Machine-learning estimates, not calculations

Crystal, Functional, Remark, Work of separation [J/m^2]
P-4m2 AlInAs2(100) [zincblende (110)] on P63/mmc SrIn2P2(10-10), surrogate r2SCAN+rVV10, -, 0.84
P6/mmm HfB2(10-11) on Pm-3m NdZn(111), surrogate r2SCAN+rVV10, -, 2.75
monoclinic tantalum diantimonide (10-1)/tetragonal magnesium fluoride (101) interface, surrogate r2SCAN+rVV10, this method failed a lab check: work of separation, 0.3
cubic LuMg (100)/orthorhombic calcium titanate (010) interface, surrogate r2SCAN+rVV10, this method failed a lab check: work of separation, 3.84